Surrogate-model predictions for materials that may not exist (not first-principles results)

When rhombohedral Al3Ag [R-3m] is calculated with ML-DFT (r2SCAN), the shear modulus G is 39.7 GPa.
We ran ML-r2SCAN+rVV10 with HSE06 band edges on rhombohedral BiFeO3(11-20) on monoclinic HfO2(10-1) and found that its valence band lineup (BiFeO3 measured from HfO2) is 0.53 eV.
When trigonal Ba3Si2TiO9 [P-3m1] (T/K = 300) is calculated with ML-DFT (r2SCAN), the kL (no isotope scattering) is 6.2 W/(m K).
We ran ML-RPBE on the trigonal AlCu4Si2(2-1-11) surface [P-3] and found that its adsorption energy of COOH calculated with the RPBE functional is -0.61 eV.